Estimated by a model fitted to DFT

Within estimated r2SCAN+rVV10, a B2 YAg(111)/hexagonal Ta<sub>2</sub>AlC(0001) stack is found to have a work of interfacial separation of 3.2 J m-2.
Within estimated r2SCAN+rVV10, Cmcm CrB(111) on Pm-3m ZrRu(100) is found to have a work of interfacial separation of 4.5 J m-2.
Within estimated r2SCAN+rVV10, the CaMoO<sub>4</sub>(112)–Ca(001) interface (remark: this method failed a lab check: a work of adhesion's change between two substrates) is found to have a work of separation (WoS) of 1.6 J m-2.
Im-3m V(110) on P4/mbm V3B2(100) was studied in estimated r2SCAN+rVV10, where its work of interfacial separation equals 5.9 J m-2.
Within estimated r2SCAN+rVV10, a cubic Ir(110)/fcc Cu(100) stack is found to have a work of interfacial separation of 4.2 J m-2.
Within estimated r2SCAN+rVV10, a tetragonal SrO<sub>2</sub>(001)/spinel ZnAl<sub>2</sub>S<sub>4</sub>(100) stack is found to have a work of interfacial separation of 0.3 J m-2.
Within estimated r2SCAN+rVV10, an orthorhombic Ru<sub>5</sub>Si<sub>3</sub>(010)/cubic Fe(110) stack is found to have a work of interfacial separation of 4.3 J m-2.
a fcc Pt(100)/orthorhombic HfSi<sub>2</sub>(010) stack was studied in estimated r2SCAN+rVV10, where its work of interfacial separation equals 5.3 J m-2.